Surrogate-model predictions

WC(10-11) [P-6m2] covered by PrH2(110) [Fm-3m] | surrogate r2SCAN+rVV10 | work of separation: 2.75 J m⁻²
GaS(0001) [P63/mmc] covered by GdSb(100) [Fm-3m] | surrogate r2SCAN+rVV10 (remark: this method failed a lab check: work of separation) | work of separation: 0.9 J m⁻²
P-6m2 LiPd(10-10) on P63/mmc ScTe(10-10) | surrogate r2SCAN+rVV10 | work of separation: 1.35 J m⁻²
Pnma Ca2Si(001) on I-42d CaGeN2(110) | surrogate r2SCAN+rVV10 | work of separation: 1.43 J m⁻²
ScB12(100) [Fm-3m] covered by HfGe2(010) [Cmcm] | surrogate r2SCAN+rVV10 | work of separation: 3.33 J m⁻²
WB(001) [I41/amd] covered by Ni3B(010) [Pnma] | surrogate r2SCAN+rVV10 | work of separation: 5.5 J m⁻²
AlAsO4(0001) [P3121] covered by HfS2(0001) [P-3m1] | surrogate r2SCAN+rVV10 | work of separation: 0.38 J m⁻²
UO3(110) [Pm-3m] covered by Ni3Si(110) [Pm-3m] | surrogate r2SCAN+rVV10 (remark: this method failed a lab check: work of separation) | work of separation: 2.05 J m⁻²
Cd(0001)/Nb2C(01−11) (anti-CdI2 structure) | surrogate r2SCAN+rVV10 (remark: this method has passed no lab check, and failed one on pairs that react) | work of separation: 2.08 J m⁻²
Pm-3m TmIn3(100) on Pnma BaI2(001) | surrogate r2SCAN+rVV10 (remark: this method failed a lab check: work of separation) | work of separation: 0.62 J m⁻²
AlAs(111)B [F-43m] covered by Ti3AlC2(0001) [P63/mmc] | surrogate r2SCAN+rVV10 (remark: this method failed a lab check: work of separation) | work of separation: 3.21 J m⁻²
Pt(100) [Fm-3m] covered by Ti(0001) [P63/mmc] | surrogate r2SCAN+rVV10 | work of separation: 6.68 J m⁻²